Machine-learning estimates for known or invented materials

Compound	Space group	Functional	Result
LaSiAsO6	P-6c2	ML-r²SCAN	hole mass 2.93 m_e
Tl4CeO5	I4/m	ML-r²SCAN	formation energy -1.61 eV/atom